Properties predicted by machine learning (not first-principles results):

[an ML model of a learned potential] amorphous Si-Sn-O-N (cation ratio Si:Sn = 63:37, N/(N+O) = 0.23): ρ_mass = 3.5 g/cc
[an ML model of a learned potential] amorphous Sb33Si8S59: ρ_mass = 3.5 g/cc
[an ML model of a learned potential] amorphous Ge–As–Te–Se (20 at.% Ge, 22 at.% As, 47 at.% Te and 11 at.% Se): ρ_mass = 5.0 g/cc
[an ML model of a learned potential] amorphous Mg0.49Si0.44Ti0.07Ox: ρ_mass = 2.7 g/cc
[an ML model of a learned potential] amorphous La50Si36Hf14 oxide: ρ_mass = 5.2 g/cc
[an ML model of a learned potential] amorphous Si–Sb–Se–S (14 at.% Si, 38 at.% Sb, 7 at.% Se and 41 at.% S): ρ_mass = 3.8 g/cc
[an ML model of a learned potential] amorphous Ge-O-N (N/(N+O) = 0.2): ρ_mass = 3.6 g/cc
[an ML model of a learned potential] amorphous Ga24Ge5Se71: ρ_mass = 4.4 g/cc
[an ML model of a learned potential] amorphous Si–Sb–Te–Se (14 at.% Si, 32 at.% Sb, 20 at.% Te and 34 at.% Se): ρ_mass = 4.7 g/cc
[an ML model of a learned potential] amorphous Sr0.56Si0.44Ox: ρ_mass = 3.7 g/cc
[an ML model of a learned potential] amorphous Sr0.42Al0.29Si0.29Ox: ρ_mass = 3.5 g/cc
[an ML model of a learned potential] amorphous Ge–Si–As–Te–Se (14 at.% Ge, 13 at.% Si, 23 at.% As, 43 at.% Te and 7 at.% Se): ρ_mass = 4.7 g/cc
[an ML model of a learned potential] amorphous Si-Mg-Sc-O-N (cation ratio Si:Mg:Sc = 68:24:8, N/(N+O) = 0.39): ρ_mass = 2.8 g/cc
[an ML model of a learned potential] amorphous As–Te (41 at.% As and 59 at.% Te): ρ_mass = 5.4 g/cc
[an ML model of a learned potential] amorphous Te20Sb15S65: ρ_mass = 3.8 g/cc
[an ML model of a learned potential] amorphous Au66Ti34 oxide: ρ_mass = 5.0 g/cc